Q: What does ML-r2SCAN give for a monoclinic Ca2 Ge1 N1 Sc1(001) slab in P21/m?
A: The VBM depth below vacuum is 2.1 eV.

Task: estimate the ML-r²SCAN+rVV10 result for a tetragonal Ca1 Hg4 Te5(100) slab in I-4.
Answer: VBM depth below vacuum 5.3 eV

Task: estimate the ML-r²SCAN+rVV10 result for a rhombohedral La4 O9 Sr3(01-12) slab in R32.
Answer: VBM depth below vacuum 3.9 eV

Q: What does ML-r2SCAN give for an orthorhombic Al2 N2 O3 Sc1 Y1(010) slab in Cmcm?
A: The VBM depth below vacuum is 5.0 eV.

Q: What does ML-r²SCAN+rVV10 give for a trigonal B1 H2 I1 O2(0001) slab in P321?
A: The VBM depth below vacuum is 5.9 eV.

Q: What does ML-r2SCAN give for a tetragonal Cs3 F6 Gd1(310) slab in I4/m?
A: The VBM depth below vacuum is 6.1 eV.

Task: estimate the ML-r2SCAN result for an orthorhombic F1 Li1(101) slab in Pnma.
Answer: VBM depth below vacuum 8.1 eV

Q: What does ML-r²SCAN+rVV10 give for the (100) surface of Ag3InTiS4 in P-43m?
A: The VBM depth below vacuum is 5.2 eV.

Q: What does ML-r²SCAN+rVV10 give for an orthorhombic Cs2 Pb1 Pt1(001) slab in Cmcm?
A: The VBM depth below vacuum is 2.0 eV.

Task: estimate the ML-r2SCAN result for a hexagonal Cd1 F3 Li1(10-11) slab in P6322.
Answer: VBM depth below vacuum 8.0 eV

Q: What does ML-r2SCAN give for the (112) surface of Ba3Se(SiSe4) in I4/mcm?
A: The VBM depth below vacuum is 3.9 eV.

Task: estimate the ML-r2SCAN result for a monoclinic B2 Er2 K2 O10 Te1(100) slab in P21/c (remark: 4f levels left out).
Answer: VBM depth below vacuum 5.0 eV